| Crystal | Symmetry | System | Method | Remark | Formation energy ΔEf with the Fermi level at the center of the bandgap [eV] |
|---|---|---|---|---|---|
| silver aluminium sulfide | I-42d, No. 122 | Al-site Zn, in the growth that favours it most | ML-r2SCAN with HSE06 band edges | further charges may be stable | 0.04 |
| Al2P4Sr3 | C2/c, No. 15 | H interstitial, in the growth that favours it most | ML-r2SCAN with HSE06 band edges | further charges may be stable | 1.17 |